Task: estimate the ML-r²SCAN result for LuNi₆Sn₆Mo₂Ir₄ (P6/mmm).
Answer: cohesion energy 5.03 eV atom⁻¹

Q: What does ML-r²SCAN give for Ba6Sc2P (Pnnm)?
A: The cohesion energy is 2.84 eV atom⁻¹.